Estimates for ideal, clean interfaces

Formula & Functional & Remark & Result \\
\hline
Al(001)/LaAlO$_{3}$(11$\bar{2}$0) & ML-r²SCAN+rVV10 & this method failed a lab check: a work of adhesion's change between two substrates & separation work 1.33 J/m2 \\
film of orthorhombic InS(010) on orthorhombic CaCl$_{2}$(110) & ML-r²SCAN+rVV10 & - & ideal work of separation (W$_{sep}$) 0.65 J/m2 \\